Estimates only: a machine-learned model predicted what each named method would give, and no value below is a calculation or measurement. Some random noise has been added.

When the Cr-on-Ge substitution and one O atom in place of a host Si atom in adjacent positions in the SiGe (F-43m) lattice is treated with estimated HSE06, the neutral binding energy (referenced to the two isolated neutral defects, positive if pairing is favoured) is 2.5 eV.
For the segregation energy per dopant atom of Sc at an interstitial site at the interface that Si(001) forms with amorphous Lu0.8Ti0.2O1.6 (remark: an idealized interface; a learned potential made the glass), estimated r2SCAN yields -2.25 eV.
The estimated r2SCAN functional places the segregation energy (final minus initial energy as the dopant leaves the semiconductor interior for the best interface site) for substitutional Bi on the Si site placed at the NbGe2-on-SiGe(110) interface (remark: an idealized interface) at about -1.40 eV.
Note on interstitial Mo at the interface of amorphous In0.9P0.1O1.6 on Si(001) (remark: an idealized interface; a learned potential made the glass): dopant segregation energy (positive if the dopant prefers the semiconductor interior to every interface site) with estimated r2SCAN is -0.04 eV.
At the estimated HSE06 level, the total binding energy (fully separated minus clustered, neutral charge states throughout) for a monovacancy with four Zn substituted in its first shell in Si is about 6.77 eV.
Question: For the 1NN complex of Fe at an interstitial site with a vacancy in silicon (remark: all defects neutral), what is the pairwise binding energy in estimated HSE06? Answer: about 3.81 eV.
The table lists the estimated r2SCAN segregation energy (best interface site versus semiconductor bulk, negative values favour pile-up) for Sn substituting for Si at an interface site in the HfGe/Si(001) stack (remark: an idealized interface) as about -0.23 eV.
The estimated r2SCAN functional places the relaxed separation energy per unit area for RuAl(110) deposited over 3.7e14 atoms/cm² of C on rhenium diboride-type ReB2(10-10) (remark: not checked against measurements) at about 3.5 J/m2.
Question: For the As_Ge substitutional defect where Pt3Si (cementite type) meets Ge(111) (remark: an idealized interface), what is the interfacial segregation energy (energy at the preferred interface site, taking the semiconductor interior as zero) in estimated r2SCAN? Answer: -0.7 eV.
Result for a defect pair in rhombohedral LaAlO3 with Co occupying one La site next to a vacancy left by a missing Al atom, estimated HSE06 level, defect-pair binding energy (all species neutral, positive for attraction): 0.5 eV.
Modelling interstitial S at an interface site in the CoSi/Si(111) stack (remark: an idealized interface) with estimated r2SCAN, one finds that the best-site segregation energy is about -2.5 eV.
Estimated binding energy (drop in energy from two distant neutral defects to one neutral pair) for the Sc_i defect and Au on the W sublattice side by side in bulk 2H-WS2 (estimated HSE06): 3.6 eV.
Q: What is the estimated r2SCAN impurity-modified work of separation for Mo2N(001) (anti-anatase structure) covered first with 9.2 atoms/nm² of B and then with Mo(110) (remark: not checked against measurements)? A: 3.9 J/m².
